Estimates, from a fitted model

ML-estimated fundamental gap [eV]
Mo2O9SrTe 3.14
Ce2KOsO6 1.60
FeSiTe3 0.65
Nb0.02Cr0.98OF 2.89
Rb1.56Ni0.68Ti7.32O16 2.56
Tl2InHo0.02Ga0.98Se4 1.56
GaAs0.15P0.85 2.12
AsNO 3.57
Ba2SeGe2S7 2.78
Al1.8CdIn0.2Se4 2.88
SrMgAs2 0.78
Dy2SiO4(CO3) 6.43
Bi0.6Sb1.4Te2S 0.33
RbSbSe6 1.60
Na2Ge2Ba3Te8 1.23
K2Be4B4Se11 3.09